Estimates, from a fitted model

Columns: ML-estimated band gap [eV]; ML-estimated heat of formation [eV/atom]; ML-estimated shear modulus [GPa]
CuNbN1.94O0.06 1.40, -0.60, 68
Ba0.48Ca0.52TiO3 3.43, -3.4, 89
V0.96Mo0.04O2 0.69, -2.5, 73
In0.9Hg0.05Sb0.95Te0.1 0.32, -0.15, 20.1
Ga2Rb2Sb2Te4Se3 1.28, -0.63, 10.2
tetragonal RbPb2Cl0.76Br4.24 (I4/mcm) 3.63, -1.3, 8.1
GeP2Se6 1.87, -0.20, 9.0
ErSeCl 3.11, -2.3, 18.2